Cs₃Sb₂I₆Cl₃ (space group P3̄m1, No. 164) was studied in ML-r2SCAN+rVV10 shifted to the HSE06 gap, where its n⊥c (λ = 589 nm) equals 2.63.
Within ML-r2SCAN+rVV10 shifted to the HSE06 gap, KYCdCl₆ (space group P3̄1c, No. 163) is found to have a n⊥c (λ = 589 nm) of 1.73.